cesium barium iodide CsBaI₃ (space group R3̄), (0001) slab by ML-r²SCAN → ionization potential 6.25 eV
Pd2Si on c-BN(110) by ML-r²SCAN with HSE06 band edges (remark: this method failed a lab check) → electron barrier 2.65 eV
Ni₂O(SO₄) (space group C2/m), Vac_{S} center, defect formation energy minimized over growth conditions by ML-r²SCAN with HSE06 band edges (remark: further charges may be stable) → formation energy with Fermi level in mid gap 5.91 eV
InAlSnO4 (space group Pna21) by ML-HSE → predicted band gap 2.87 eV
Al (aluminum), single promethium impurity atom by ML-r²SCAN → heat of solution from its element -0.30 eV
Fe-W-B metallic glass (15 at.% W and 7 at.% B, balance Fe) by ML-r²SCAN (remark: a learned potential made the glass) → density 9.91 g/cm³
RhAl₃ intermetallic (space group Pm3̄m) by ML-r²SCAN (remark: without LO-TO splitting) → top optical phonon 366 cm⁻¹
amorphous zirconium germanium tantalum oxide (Zr₀.₇Ge₀.₁₇Ta₀.₁₃O₂.₀₆₅) by ML-r²SCAN+rVV10 (remark: a learned potential made the glass) → density 5.70 g/cm³